A fitted model's guesses for materials that may not exist:

ML-r²SCAN gives Y3RhPt2Zn2Sn (space group Amm2) a largest intraband plasma frequency of 4.4 eV.
ML-r²SCAN predicts that HoMg10TiTlSi6 (space group Cm) has a largest intraband plasma frequency of 2.4 eV.
ML-r²SCAN predicts that Y3Mg5Sc15Ti2 (space group C2/m) has a largest intraband plasma frequency of 1.5 eV.
ML-r²SCAN predicts that Sm2Hg2In (space group P4/mbm) has a largest intraband plasma frequency of 4.3 eV.
ML-r²SCAN predicts that NHfSb4 (space group P21/c) has a largest intraband plasma frequency of 3.9 eV.
ML-r²SCAN predicts that Mo2N3 (space group Cm) has a largest intraband plasma frequency of 0.9 eV.
ML-r²SCAN gives Ca2Ag5Bi2Au15 (space group P63/mmc) a largest intraband plasma frequency of 4.7 eV.
ML-r²SCAN gives Ca2NiPtMg2 (space group P-31m) a largest intraband plasma frequency of 4.5 eV.